Approximate values: calculated results with some random noise added.

Estimated ΔE_v (ZnAl₂Te₄ relative to PbSe) for ZnAl₂Te₄(100)/PbSe(100) (approximate r2SCAN+rVV10 with HSE06 band edges): -1.51 eV.
In the case of trigonal La₂O₃(0001)/AlP(111)A, the ΔE_v (La₂O₃ relative to AlP) from approximate r2SCAN+rVV10 with HSE06 band edges is -2.70 eV.
We report the approximate r2SCAN+rVV10 with HSE06 band edges ΔE_v (BiO₂ relative to InGa₃N₄) for C2/c BiO2(100) on Cm InGa3N4(010) [wurtzite (11-20)] as -1.44 eV.
For YCuS₂(100)/BaAgSb(10-12), the ΔE_v (YCuS₂ relative to BaAgSb) at the approximate r2SCAN+rVV10 with HSE06 band edges level of theory is -2.23 eV.
